formula & symmetry & system & functional & remark & result \\
\hline
HfScN₂(101̄0) slab & P6₃/mmc & - & ML-r²SCAN & - & work function 2.99 eV \\
CsTlGeO3 & P-1 & - & ML-r²SCAN+rVV10 & - & formation energy -1.66 eV/atom \\
NiTa–a-ZrO₂ interface, with 2 interfacial O atoms per nm² & - & - & ML-r²SCAN & a learned potential made the glass & unrelaxed work of separation 3.50 J/m² \\
CsRb₂TlAt₄(110) slab & P4/mmm & - & ML-r²SCAN+rVV10 & - & ionization potential 5.09 eV \\
Sc₃HfCu₄(0001) slab & R3̄m & - & ML-RPBE & - & adsorption energy of CO by RPBE -2.10 eV \\
β-Al₁.₂₅In₀.₂₅Ga₀.₅O₃–β-AlInₓGa₁₋ₓO₃ (x = 0.25) heterointerface on a (010) β-Al₀.₅Ga₁.₅O₃ substrate & - & - & an ML model of a dielectric-dependent hybrid+SOC & this method failed a lab check & electron barrier from the first layer into the second -0.14 eV \\
AgICl₂ & C2/m & - & ML-r²SCAN+rVV10 & - & hole mass 1.03 m_e \\
ZrSe₃(001)/TaON(111) heterostructure & - & - & ML-r²SCAN+rVV10 with HSE06 band edges & - & valence offset (film less substrate) 1.09 eV \\
Rh₂Be₂Zn & P4/mbm & - & ML-r²SCAN & - & bulk modulus 191 GPa \\
MnB4O7 & Cmcm & - & ML-r²SCAN+U and HSE06 & - & electronic permittivity 3.04 \\
Cd2Be2TeS3 & C2 & (11-2) surface & ML-r²SCAN+rVV10 & - & surface energy 0.56 J/m2 \\
amorphous Ge₁₃Sb₂₅Te₂₀Se₄₂ (at.%) & - & - & ML-r²SCAN & a learned potential made the glass & static dielectric constant 22.0 \\
amorphous Fe₇₅Co₄B₁₂P₉ (at.%) & - & - & ML-r²SCAN & a learned potential made the glass & formation energy -0.03 eV/atom \\
Nb2Pt3Se8 & Pbam & - & ML-r²SCAN & - & electronic permittivity 13.1 \\
KBe₂MoF₈ & P1̄ & - & ML-r²SCAN+U & - & electron effective mass 9.4 m_e \\
CuScO₂(112̄2)/rhombohedral Al₂O₃(011̄2) heterostructure, fit 3 & - & - & ML-r²SCAN+rVV10 with HSE06 band edges & - & valence offset (film less substrate) 2.37 eV \\
Al₀.₃₁₂₅Ga₀.₆₈₇₅As₀.₃₁₂₅P₀.₆₈₇₅–GaP heterointerface on a (001) GaSb substrate & - & - & ML-HSE06+SOC & this method failed a lab check & hole barrier from the first layer into the second -0.08 eV \\
Zn₃P₂S₈ & I4̄m2 & - & ML-G0W0 with spin-orbit coupling & - & predicted band gap 3.92 eV \\
Pt(001) deposited on diamond-type C(111) & - & - & ML-r²SCAN+rVV10 with HSE06 band edges & - & electron barrier 3.97 eV \\
AlB₂(101̄1) on a Mo₂C(010) substrate & - & - & ML-r²SCAN+rVV10 & this method failed a lab check & work of separation 3.95 J/m² \\
a-SiO₂/a-HfO₂ interface with V–Na oxide interlayer (cation ratio 75:25) & - & - & ML-r²SCAN & a learned potential made the glass; this method failed a lab check; the HfO2 is largely crystalline & threshold shift -0.726 V \\
Sb₂Te(0001)/InGaO₃(101̄2) stack & - & - & ML-r²SCAN+rVV10 with HSE06 band edges & this method failed a lab check & electron barrier -0.19 eV \\
CdHf₃V₂(MoO₄)₆ & Cc & - & ML-r²SCAN+U & - & bulk modulus 195 GPa \\
Ba2Ra2NbGaO8 & P-1 & (11-2) surface & ML-r²SCAN & - & ionization potential 4.82 eV \\
LaPd₃ & Fm3̄m & - & ML-r²SCAN & - & resistivity at 300 K 8.8 μΩ cm \\
bilayer AgNbCl₆ & - & - & ML-r²SCAN+rVV10 & this method failed a lab check & work of separation 0.221 J/m² \\
Sc₈Mn₇FeH₈ & P1 & - & ML-r²SCAN & - & plasma frequency 1.44 eV \\
Ge(111)/YFeO₃(110) heterostructure & - & - & ML-r²SCAN+rVV10 with HSE06 band edges & - & valence offset (film less substrate) 2.58 eV \\
La4Si5Ni6Ge5 & Pm & - & ML-r²SCAN & - & plasma frequency 3.46 eV \\
BTa₂Sb₃(0001) slab & P3̄m1 & - & ML-r²SCAN & - & work function 4.72 eV \\
Cr(111) on a SrSb₂O₆(101̄1) substrate & - & - & ML-r²SCAN+rVV10 & this method failed a lab check & work of separation 3.27 J/m² \\
Cd₂PtO₄ & Pbam & - & ML-HSE06, on the structure from r²SCAN & - & electronic permittivity in HSE06 5.46 \\